We used a machine-learned model to estimate what the named method would give for every value below; these are not calculations or measurements. Some random noise has been added.

Q: What is the surrogate r²SCAN segregation energy (minimum dopant energy over interface sites minus its energy within the semiconductor) for an interstitial S atom at the interface between TaGe2 and Ge(110) (remark: an idealized interface)? A: -1.9 eV.
The short answer is that the surrogate r2SCAN+rVV10 relaxed work of separation (impurity left on the energetically preferred surface) for Sb(0001) on NiSi(011) (MnP type) with Si at a coverage of 2.00 ML trapped beneath the film (remark: this method has passed no lab check, and failed one on pairs that react) is about 0.42 J/m2.
For Ga on Si's site next to interstitial Ru in zinc-blende SiGe (F-43m, an ordered alloy), surrogate HSE gives the binding energy (positive if they attract) (between neutral defects) as 1.1 eV.
This section concerns a complex of a sulfur-on-oxygen substitution and a titanium-on-aluminum substitution in θ-aluminum oxide (C2/m), whose binding energy (positive if they attract) (between neutral defects) in surrogate HSE is -0.6 eV.
Turning to interstitial Zn neighboring a Br substitutional on O in rutile O2Ti (P42/mnm, #136), the surrogate HSE binding energy (positive if they attract) (between neutral defects) amounts to about -0.5 eV.
For a system consisting of an In dopant on a Si site adjacent to a Br dopant on a Ge site (In_Si–Br_Ge) in zinc-blende SiGe (F-43m, compositionally ordered alloy), the surrogate HSE binding energy (positive if they attract) (between neutral defects) is about 2.1 eV.
For one N atom in an interstitial position bound to a single SV defect in diamond-cubic Ge (Fd-3m), we find the surrogate HSE sequential binding energy (energy with which the preformed neutral cluster holds one further neutral interstitial) to be about 3.3 eV.
The entry for one Ni atom in an interstitial position sitting between the a-Dy0.9Si0.1O1.55 film and the SiGe(001) surface (remark: an idealized interface; a learned potential made the glass) records the surrogate r²SCAN interfacial segregation energy (energy at the preferred interface site, taking the semiconductor interior as zero) as about -0.4 eV.
In this work, the dopant segregation energy for substitutional Al at the Ge(110) face beneath a layer of CaSi (remark: an idealized interface) at the surrogate r²SCAN level is 0.0 eV.
We consider one Ag atom in an interstitial position at the buried interface of Mg-covered SiGe(001) (remark: an idealized interface), for which the surrogate r²SCAN segregation energy (dopant energy at the best interface site minus that inside the semiconductor) is about -2.7 eV.
If you need the work of adhesion (energy per area to part the interface into relaxed surfaces, leaving the impurity where the energy is lower) for Ta(110)/ZrO2-terminated BaZrO3(001) (cubic perovskite type) with Cl at 0.56 monolayer coverage between film and substrate (remark: this method failed a lab check: a work of adhesion's change between two substrates), surrogate r2SCAN+rVV10 gives 0.47 J/m2.
At the surrogate r2SCAN+rVV10 level, the relaxed separation energy per unit area for the Ti(0001)/WC-terminated W2C(110) (ζ-Fe2N type) boundary decorated with Zr at a coverage of 0.45 ML (remark: this method has passed no lab check, and failed one on pairs that react) is 4.06 J/m2.
Note on the Nb_i defect at the interface between ErSi and Si(110) (remark: an idealized interface): interfacial segregation energy (energy at the preferred interface site, taking the semiconductor interior as zero) with surrogate r²SCAN is about -1.38 eV.
Property: total binding energy; system: the Al2BeV complex in diamond-cubic Ge (Fd-3m, no. 227) (remark: all defects neutral); surrogate HSE value: about 1.4 eV.
The value we adopt for the surrogate HSE E_bind (neutral pair from neutral constituents, positive = bound) of substitutional phosphorus on the germanium site next to substitutional barium on the germanium site in quartz-type GeO₂ is 4.7 eV.
Evaluating the Eb for neutral pair from neutral constituents (isolated defects minus complex) for Ni on La's site next to interstitial Au in hexagonal La2O3 (P-3m1) with surrogate HSE gives 2.7 eV.
